ML-DD-RSH-CAM predicts that interstitial H in K2SeI6 (space group P21/c) (remark: further charges may be stable) has an acceptor ionization energy (1-/0) of 1.62 eV.
ML-DD-RSH-CAM gives the point defect Fe(S) in Cd1 Fe1 Ga2 S1 Se4 (space group P21) (remark: further charges may be stable) an acceptor ionization energy (1-/0) of 2.20 eV.
ML-r2SCAN with HSE06 band edges gives the point defect Na(Ca) in Ca1 H2 (space group Pnma) (remark: further charges may be stable) an acceptor ionization energy (1-/0) of 1.15 eV.
ML-r2SCAN+rVV10 with HSE06 band edges gives the point defect Ni(In) in Al1 Cu2 In1 Te4 (space group I-4) (remark: further charges may be stable) an acceptor ionization energy (1-/0) of 0.33 eV.
ML-r2SCAN+rVV10 with HSE06 band edges predicts that the point defect Tl(i) in Cl6 K2 Sn1 Tl2 (space group C2/m) (remark: further charges may be stable) has an acceptor ionization energy (1-/0) of 2.56 eV.
ML-hybrid DFT (HSE06) gives the point defect Vac(O) in F1 O1 Y1 (space group R-3m) (remark: further charges may be stable) an acceptor ionization energy (1-/0) of 6.07 eV.
ML-r2SCAN+rVV10 with HSE06 band edges predicts that the point defect S(As) in As4 Cu6 S9 (space group P21) (remark: further charges may be stable) has an acceptor ionization energy (1-/0) of 0.35 eV.
ML-DD-RSH-CAM predicts that the point defect Cu(Ge) in low-temperature Ru2Ge3 (remark: further charges may be stable) has an acceptor ionization energy (1-/0) of 0.00 eV.
ML-r2SCAN+rVV10 with HSE06 band edges predicts that the point defect Li(Ga) in Cr1 Ga1 La3 S7 (space group P63) (remark: further charges may be stable) has an acceptor ionization energy (1-/0) of 0.34 eV.
ML-hybrid DFT (HSE06) gives the point defect O(As) in As4 Be2 Ge1 Sn1 (space group I-4) (remark: further charges may be stable) an acceptor ionization energy (1-/0) of 0.43 eV.
ML-DD-RSH-CAM predicts that the point defect Al(Sn) in Ge3 O8 Sn1 (space group Immm) (remark: further charges may be stable) has an acceptor ionization energy (1-/0) of 1.78 eV.
ML-hybrid DFT (HSE06) gives the point defect Cl(O) in O25 Ta9 V1 (space group I-4) (remark: further charges may be stable) an acceptor ionization energy (1-/0) of 3.81 eV.
ML-DD-RSH-CAM predicts that the point defect Cu(O) in Al4 O15 Sr6 Y2 (space group C2) (remark: further charges may be stable) has an acceptor ionization energy (1-/0) of 5.63 eV.
ML-r2SCAN with HSE06 band edges predicts that the point defect N(Mg) in Mg3 N4 W1 (space group Pmn21) (remark: further charges may be stable) has an acceptor ionization energy (1-/0) of 2.24 eV.
ML-DD-RSH-CAM gives P vacancy in Zn2Si2AsP3 (space group C2) (remark: further charges may be stable) an acceptor ionization energy (1-/0) of 1.07 eV.
ML-DD-RSH-CAM predicts that the point defect As(S) in Cd3 Mg2 S4 Te1 (space group I-4m2) (remark: further charges may be stable) has an acceptor ionization energy (1-/0) of 0.85 eV.
ML-r2SCAN with HSE06 band edges predicts that Se vacancy in AgAl3Bi2Se2 (space group P-4m2) (remark: further charges may be stable) has an acceptor ionization energy (1-/0) of 0.54 eV.
ML-hybrid DFT (HSE06) gives the point defect Vac(Cl) in Cl2 Zn1 (space group Pna21) (remark: further charges may be stable) an acceptor ionization energy (1-/0) of 3.87 eV.
ML-hybrid DFT (HSE06) gives the point defect Se(S) in Ag2 Hg2 S4 Se1 Si1 (space group P1) (remark: further charges may be stable) an acceptor ionization energy (1-/0) of 1.71 eV.
ML-r2SCAN with HSE06 band edges gives the point defect S(F) in alpha-CaF2 (remark: further charges may be stable) an acceptor ionization energy (1-/0) of 4.78 eV.
ML-r2SCAN with HSE06 band edges gives the point defect Ca(Al) in Al2 Ge1 Se1 (space group I-42d) (remark: further charges may be stable) an acceptor ionization energy (1-/0) of 0.84 eV.
ML-r2SCAN with HSE06 band edges gives the point defect F(Se) in Ag2 Al2 S3 Se1 (space group C2) (remark: further charges may be stable) an acceptor ionization energy (1-/0) of 2.16 eV.
ML-hybrid DFT (HSE06) predicts that interstitial H in HfS2 (space group R-3m) (remark: further charges may be stable) has an acceptor ionization energy (1-/0) of 1.76 eV.
ML-hybrid DFT (HSE06) predicts that the point defect Vac(Se) in Rb3 Se3 Ti1 (space group C2/m) (remark: further charges may be stable) has an acceptor ionization energy (1-/0) of 1.97 eV.